Compound & Symmetry & Method & Result \\
\hline
monoclinic Ga$_4$SnS$_7$ & Pc & ML-HSE06 & ε$_∞$ 5.45 \\
tetragonal Sr$_2$CaHg$_2$O$_4$Cl$_2$ & I4/mmm & ML-r2SCAN & electron effective mass m* 0.45 m_e \\